# Surrogate-model predictions (not first-principles results)

- amorphous Si74Mg26 oxide: ML-r²SCAN (remark: a learned potential made the glass) predicted gap with tail states 4.45 eV